Machine-learning estimates, not calculations

C (Fd-3m), nearest-neighbor pair of a F interstitial and a C vacancy / ML-estimated HSE06 (remark: shallow levels aren't counted) / position of the 0/-1 level above the VBM: 1.56 eV
polar orthorhombic HfO2, beryllium substituting for hafnium paired with magnesium substituting for hafnium / ML-estimated HSE06 (remark: shallow levels aren't counted) / transition level for -1/-2 relative to the VBM: 1.6 eV
zircon-type HfSiO4, nearest-neighbour pair of Na on the Si sublattice and a single N interstitial / ML-estimated HSE06 (remark: shallow levels aren't counted) / E(-2/-3) − E_VBM: 4.4 eV
HfZrO4 (Pc), C_Hf-Ta_Hf complex, an ordered alloy / ML-estimated HSE06 (remark: shallow levels aren't counted) / thermodynamic +1/-1 level above the valence band: 4.2 eV
β-Ga2O3 (C2/m), first-neighbour pair formed by the Ag-on-Ga substitution and the Mo_Ga substitutional defect / surrogate HSE06 (remark: shallow levels aren't counted) / +3/+2 ionization level above the VBM: 0.57 eV
α-quartz SiO2 (P3221), complex of a Ga atom occupying a Si site and a Se atom occupying an O site / ML-estimated HSE06 (remark: shallow levels aren't counted) / transition level above valence band (0/-1): 3.17 eV
zinc-blende BN, C_N substitutional defect with one Mn atom in place of a host B atom as its nearest neighbour / ML-HSE06 (remark: shallow levels aren't counted) / 0/-1 charge-state transition energy above the VBM: 3.09 eV
wurtzite GaN (P63mc), Si on Ga's site next to interstitial Fe / surrogate HSE06 (remark: shallow levels aren't counted) / thermodynamic +3/+2 level above the valence band: 0.35 eV
diamond cubic Si (Fd-3m), F_i-Na_i pair / ML-estimated HSE06 (remark: shallow levels aren't counted) / location of ε(+2/0) above the valence band edge: 0.32 eV
zircon, ZrSiO4, Y-on-Zr substitution immediately neighbouring a single W atom replacing Si / surrogate HSE06 (remark: shallow levels aren't counted) / transition level above valence band (-1/-2): 6.07 eV
4H-SiC (P63mc), Ag_C substitution next to interstitial C / ML-HSE06 (remark: shallow levels aren't counted) / transition level above valence band (+1/0): 1.45 eV
zinc-blende GaP, nitrogen on the phosphorus site beside a Cl_P substitution / ML-predicted HSE06 (remark: shallow levels aren't counted) / +1/0 thermodynamic level (from VBM): 1.49 eV
wurtzite ZnO, Zn monovacancy in the first coordination shell of K on the Zn sublattice / ML-estimated HSE06 (remark: shallow levels aren't counted) / ε(+1/0) − E_V: 0.63 eV
bixbyite In2O3, Li on In's site next to Si on In's site / surrogate HSE06 (remark: shallow levels aren't counted) / +2/+1 ionization level above the VBM: 0.47 eV
wurtzite AlN, complex of substitutional As on the N sublattice and a Na_i interstitial / ML-predicted HSE06 (remark: shallow levels aren't counted) / +1/-1 level, VBM-referenced: 5.26 eV
monoclinic ZrO2, extra Na atom between lattice sites directly beside F at an interstitial site / ML-HSE06 (remark: shallow levels aren't counted) / transition level above valence band (+1/0): 1.11 eV